ML estimates for real and hypothetical materials.

ML-r2SCAN predicts that TaNb₆Mn (#200) has a reflectivity at 650 nm of 66.1 %.

ML-r2SCAN+rVV10 predicts that Nb₄Pd₃S₁₂ (#42) has a cell volume per atom of 20.0 Å^3/atom.

ML-r2SCAN gives Mo3Mn8Ru (P3m1) a Debye temperature (ΘD) of 464 K.

ML-r2SCAN gives Ca₄MgFe (#216) an Im(ε) at 633 nm of 9.4.

ML-r2SCAN gives W₂CoIr₅ (#38) a density of electronic states at εF of 0.477 per eV per atom.

ML-r2SCAN gives Sr2Sn3O8 (R-3m) an effective mass of the hole polaron of 9.6 mₑ.

ML-r2SCAN gives NiRh₄Ga₅ (#123) a density of electronic states at εF of 0.355 per eV per atom.

ML-r2SCAN predicts that Sr₃Al₂Ag₃Bi₅ (#65) has an absorption cross section per particle volume (C_abs/V) for a small sphere immersed in water, 400 to 700 nm of 11.6 μm²/μm³.